Machine-learning estimates, not calculations

film of bcc Cr(100) on tetragonal SnO2(110) by ML-estimated r2SCAN+rVV10 (remark: this method failed a lab check: work of separation) → W_sep 2.43 J m-2